These calculated values have been blurred a little, so none is exact.

Q: What is the approximate r2SCAN (+2/0) defect level above the top of the valence band for a vacancy of As next to interstitial H in zinc-blende GaAs (F-43m) (remark: v_As–H_i can rearrange into a lower defect)? A: about 0.24 eV.
The short answer is that the approximate r2SCAN (+1/-1) defect level above the top of the valence band for a complex of a Cl-for-O substitution and an Y-for-Al substitution (Cl_O–Y_Al) in sapphire (Al2O3) (remark: the host may rearrange around Cl_O–Y_Al(-1)) is about 7.03 eV.
The (-1/-2) defect level above the top of the valence band for N on O's site next to Sr on Hf's site in HfO2 (Pca21), according to approximate HSE06, is about 2.8 eV.
Note on Al at a substitutional site (Al_C) in diamond (C): (+1/0) defect level above the top of the valence band with approximate r2SCAN is about -0.12 eV.
The value we adopt for the approximate HSE06 (+1/0) defect level above the top of the valence band of a complex of a Ge-for-Ga substitution and the Ga vacancy (Ge_Ga–V_Ga) in beta-Ga2O3 (remark: the host may rearrange around Ge_Ga–v_Ga(+1)) is about 0.9 eV.
Modelling Au on Si's site next to In on Si's site in diamond cubic Si (Fd-3m) with approximate r2SCAN, one finds that the (-1/-2) defect level above the top of the valence band is about 0.9 eV.
In the case of Hf on Si's site next to interstitial O in alpha-quartz SiO2 (P3221), the (-1/-2) defect level above the top of the valence band from approximate HSE06 is 4.64 eV.
What does approximate HSE06 give for the (+1/0) defect level above the top of the valence band of Mg on Al's site next to N on O's site in θ-Al2O3 (C2/m)? 1.55 eV.
Estimated (+1/0) defect level above the top of the valence band for P at a substitutional site (P_C) in C (Fd-3m) (approximate r2SCAN): 3.6 eV.
Note on a complex of a Nb-for-Zr substitution and the O self-interstitial (Nb_Zr–O_i) in monoclinic ZrO2 (P21/c): (-1/-2) defect level above the top of the valence band with approximate PBE0 is 4.52 eV.
For a system consisting of a complex of a Na-for-Ca substitution and an O-for-F substitution (Na_Ca–O_F) in fluorite CaF2 (remark: the host may rearrange around Na_Ca–O_F(+1); the host may rearrange around Na_Ca–O_F(0)), the approximate PBE0 (+1/0) defect level above the top of the valence band is about 1.88 eV.
Within the approximate PBE0 approximation, the acceptor ionization energy (0/-1) for a complex of a Si-on-Hf antisite and the O vacancy (Si_Hf–V_O) in hafnon (HfSiO4) takes the value about 5.6 eV.
Entry for a complex of a Mg-for-Hf substitution and the O vacancy (Mg_Hf–V_O) in ordered Hf0.5Zr0.5O2 (Pc, ordered alloy phase): approximate PBE0 (-2/-4) defect level above the top of the valence band = 5.78 eV.
Here the (-2/-4) defect level above the top of the valence band for a complex of a Si-for-La substitution and the La vacancy (Si_La–V_La) in A-type La2O3 (remark: the host may rearrange around Si_La–v_La(-4); Si_La–v_La(-4) may not be converged; Si_La–v_La can rearrange into a lower defect) is given by approximate PBE0 as 5.37 eV.
